| Formula | Space group | Case | Method | Result |
|---|---|---|---|---|
| trigonal MgO2H2(0001) on tetragonal CuGaS2(110) | - | - | ML-r²SCAN+rVV10 | shortest distance across 2.44 Å |
| orthorhombic F2 Mg2 Mo1 O4 | Pbcn, no. 60 | - | ML-r²SCAN | lead of parallel spins over the best other order -2 meV per magnetic atom |
| Pu3Ag3HgC2S5N5 | P-1 | (001) surface | ML-r²SCAN | tensile surface stress averaged over directions 0.24 N/m |
| monoclinic Be3 Ca1 O8 Ti2 | P2_1, no. 4 | at 300 K | ML-r²SCAN | frequency below which heat is carried (50%) 80.1 cm-1 |